Rough figures, taken from calculations and perturbed at random

4H-SiC, interstitial F beside a F_i interstitial
functional: approximate HSE06
remark: the host may rearrange around F_i–F_i(+2)
transition level below conduction band (+2/0): 2.41 eV

diamond cubic Si (Fd-3m), Al on Si's site next to S on Si's site
functional: approximate HSE06
binding energy when E_F lies at the valence band's top: 1.66 eV

monoclinic HfO2 (P21/c), La on Hf's site next to Nb on Hf's site
functional: approximate HSE06
CBM-referenced depth of ε(0/-1): 1.65 eV

Al2O3 (R-3c), gallium migration by the vacancy mechanism, corundum, on Al's site, paired with a vacancy of Al, charge -3
functional: approximate r2SCAN
kinetic barrier to long-range diffusion (in all three dimensions): 1.77 eV

cubic Y2O3 (Ia-3), first-neighbour pair formed by a single Al atom replacing Y and a single Al atom replacing Y
functional: approximate HSE06
ε(0/-1) − E_V: 4.96 eV

α-quartz SiO2, one F atom in place of a host O atom directly beside As occupying one Si site
functional: approximate HSE06
binding energy (positive if they attract) (As_Si(+1) + F_O(+1) → As_Si–F_O(+2)): -1.2 eV

wurtzite AlN, hydrogen interstitial beside beryllium on the aluminum site
functional: approximate HSE06
reaction energy gain for Be_Al(-1) + H_i(+1) → Be_Al–H_i(0): 2 eV

zircon-type HfSiO4, migration of the vanadium interstitial, q=+2, unpaired electrons: 3
functional: approximate DFT-HSE06
E_m along [0 0 1]: 1.17 eV

rhombohedral LaAlO3 (R-3c), vacant O site next to a V_O vacancy
functional: approximate HSE06
ε(+2/+1) above the valence band maximum: 3.97 eV

diamond (C), Si on C's site next to Si on C's site
functional: approximate HSE06
binding energy of the complex formed via Si_C(0) + Si_C(0) + h⁺ → Si_C–Si_C(+1): -2.39 eV

β-Ga2O3 (C2/m), complex of substitutional N on the O site and F at a site normally held by O at nearest-neighbour separation
functional: approximate HSE06
+1/0 transition level relative to the CBM (downward): 2.4 eV

GeO2, +3 state of B in interstitial configuration, α-quartz
functional: approximate r2SCAN
remark: r2SCAN's barrier changed by +0.32 eV from the smaller supercell to the larger, so it may not be converged in the cell's size
migration energy (along [0 0 1]): 0.69 eV

wurtzite ZnO (P63mc), Na on Zn's site next to a vacancy of O
functional: approximate HSE06
+1/-1 thermodynamic level (from VBM): 2.44 eV

BN (F-43m), Ru interstitial with charge +1, zinc-blende, unpaired electrons: 1
functional: approximate r2SCAN
diffusion barrier (in all three dimensions): 2.31 eV

baddeleyite (ZrO2), one La atom in place of a host Zr atom and a single N atom replacing O on neighbouring sites
functional: approximate HSE06
remark: the host may rearrange around La_Zr–N_O(+6); La_Zr–N_O(+6) may not be converged; the host may rearrange around La_Zr–N_O(+5); La_Zr–N_O(+5) may not be converged
ε(+6/+5) above the valence band maximum: 0 eV

wurtzite GaN (P63mc), 1NN complex of Sn at a site normally held by Ga with the Sn-on-Ga substitution
functional: approximate HSE06
binding energy of the neutral pair: 0.12 eV

β-Si3N4 (P63/m), Hf_Si-P_Si pair
functional: approximate HSE06
charge-conserving binding energy for Hf_Si(0) + P_Si(-1) → Hf_Si–P_Si(-1): 0.8 eV

zinc-blende AlAs, empty Al lattice site paired with O at a site normally held by As at nearest-neighbour distance
functional: approximate HSE06
remark: v_Al can rearrange into a lower defect
binding energy of the +1 complex: 1.15 eV

hexagonal La2O3 (P-3m1), Zr substituting for La beside substitutional Sr on the La sublattice
functional: approximate HSE06
binding energy with the Fermi level at mid-gap: 0.72 eV

zinc-blende SiGe (F-43m), C on Si's site next to a vacancy of Si, an ordered alloy
functional: approximate HSE06
remark: C_Si–v_Si(-2) can rearrange into a lower defect; C_Si–v_Si can rearrange into a lower defect
ε(-1/-2) measured down from the conduction band edge: -0.18 eV

bromellite (BeO), nearest-neighbour configuration of an interstitial H atom and a vacant Be site
functional: approximate HSE06
binding energy (positive if they attract) (v_Be(-2) + H_i(-1) → v_Be–H_i(-3)): -0.67 eV

HfZrO4 (Pc), single Al atom replacing Zr next to Ga on the Hf sublattice, an ordered alloy
functional: approximate HSE06
remark: the host may rearrange around Al_Zr–Ga_Hf(+1); the host may rearrange around Ga_Hf(+1)
pair binding energy at total charge +1: 1.4 eV

zinc-blende GaSb, complex of the Sb vacancy and Si at a site normally held by Sb at nearest-neighbour separation
functional: approximate HSE06
remark: Si_Sb–v_Sb can rearrange into a lower defect; v_Sb can rearrange into a lower defect
binding energy (positive if they attract) (Fermi level at the valence band's top): 0.58 eV